Estimates for ideal, clean interfaces

Crystal	Theory	Remark	Work of separation W_sep [J/m^2]
cubic Fe3O4(111)/rhombohedral B13C2(0001)	ML-r2SCAN+rVV10	-	3.7
Pm-3m YbIn(110) on F-43m NbRuSb(110)	ML-r2SCAN+rVV10	this method failed a lab check: work of separation	2.3
fcc Th(100)/hexagonal WC(10-10)	ML-r2SCAN+rVV10	-	4
fcc Ag(111)/monoclinic ScTaO4(010)	ML-r2SCAN+rVV10	this method failed a lab check: work of separation	0.7
cubic BaSnO3(110)/tetragonal Cu2S(101)	ML-r2SCAN+rVV10	-	1.1
orthorhombic As2SO6(001)/wurtzite-derived Mg2PN3(100)	ML-r2SCAN+rVV10	-	0.7
tetragonal CoPt(100)/α-V3S(110)	ML-r2SCAN+rVV10	-	3.9
Pm-3m TiIr3(110) on P4/nmm SnO(001)	ML-r2SCAN+rVV10	this method failed a lab check: work of separation	2.1
cubic LaSb(100)/cubic HoTl(100)	ML-r2SCAN+rVV10	-	1.6
Rh(111) deposited on BeO(10−10)	ML-r2SCAN+rVV10	this method failed a lab check: a work of adhesion's change between two substrates	1
cubic LaCd(111)/bcc V(110)	ML-r2SCAN+rVV10	-	2.6
cubic CoSi2(111)/tetragonal CoPt(100)	ML-r2SCAN+rVV10	-	3.8
I-42m Cu2ZnGeSe4(001) on F-43m GaP(110)	ML-r2SCAN+rVV10	-	0.6
fcc Ag(110)/tetragonal MgF2(100)	ML-r2SCAN+rVV10	this method failed a lab check: work of separation	0.3
Pnnm CrB4(101) on Fd-3m Ge(100)	ML-r2SCAN+rVV10	this method failed a lab check: work of separation	2
rhombohedral Ba3Nb2O8(01-12)/tetragonal SnF4(001)	ML-r2SCAN+rVV10	-	0.4
hexagonal Be(10-11)/cubic Ge(110)	ML-r2SCAN+rVV10	this method failed a lab check: work of separation	2
In(101) deposited on Si-terminated W5Si3(110)	ML-r2SCAN+rVV10	this method has passed no lab check, and failed one on pairs that react	1.5
Bi(0001) deposited on Ti-terminated Ti5Si3(0001)	ML-r2SCAN+rVV10	this method has passed no lab check, and failed one on pairs that react	2
orthorhombic FeB(210)/rhombohedral Pd20Te7(01-12)	ML-r2SCAN+rVV10	-	2.4
B2 TiRe(110)/hexagonal NiSb(10-10)	ML-r2SCAN+rVV10	-	2.7
NaCl-type ThGe(100)/tetragonal Cr5B3(001)	ML-r2SCAN+rVV10	-	3.6
trigonal Sb2Te(0001)/fcc Cu(110)	ML-r2SCAN+rVV10	-	1.5
hexagonal Ru(0001)/antifluorite Li2O(111)	ML-r2SCAN+rVV10	this method failed a lab check: work of separation	0.7